Task: estimate the ML-r²SCAN+rVV10 result for Ta5N6(0001)/InSb(111)B, fit 2 (remark: this method failed a lab check).
Answer: interface separation energy 2.1 J/m2

Task: estimate the ML-r²SCAN+rVV10 result for Fd-3m ZnAl2O4(110) on Cmcm Gd3NbO7(100) (remark: this method failed a lab check).
Answer: interface separation energy 2.2 J/m2

Q: What does ML-r²SCAN+rVV10 give for Pd(100)/Zr5Si3(10-10) (remark: this method failed a lab check)?
A: The interface separation energy is 5.3 J/m2.

Task: estimate the ML-r²SCAN+rVV10 result for I-42m Ag2ZnSnS4(103) on P63mc ZnO(10-10), fit 2 (remark: this method failed a lab check).
Answer: interface separation energy 1.1 J/m2

Task: estimate the ML-r²SCAN+rVV10 result for R-3m BaGeF6(01-12) on P21/m PbTi3O7(100) (remark: this method failed a lab check).
Answer: interface separation energy 0.5 J/m2

Task: estimate the ML-r²SCAN+rVV10 result for BeTe(110)/Ag2ZnSnS4(001) (remark: this method failed a lab check).
Answer: interface separation energy 0.3 J/m2

Q: What does ML-r²SCAN+rVV10 give for BaSnO3(110)/InP(100) (remark: this method failed a lab check)?
A: The interface separation energy is 1.4 J/m2.

Q: What does ML-r²SCAN+rVV10 give for P63/mmc MoS2(0001) on 6H SiC(10-10) (remark: this method failed a lab check)?
A: The interface separation energy is 0.7 J/m2.

Task: estimate the ML-r²SCAN+rVV10 result for Sr3P2O8(0001)/La2TiO5(001) (remark: this method failed a lab check).
Answer: interface separation energy 1.3 J/m2

Task: estimate the ML-r²SCAN+rVV10 result for BaCu4S3(010)/CaMg2As2(0001) (remark: this method failed a lab check).
Answer: interface separation energy 0.8 J/m2

Q: What does ML-r²SCAN+rVV10 give for SiGe(110)/CuInSe2(110), fit 2 (remark: this method failed a lab check)?
A: The interface separation energy is 1.7 J/m2.

Task: estimate the ML-r²SCAN+rVV10 result for CuGaO2(01-12)/Te(10-10) (remark: this method failed a lab check).
Answer: interface separation energy 0.5 J/m2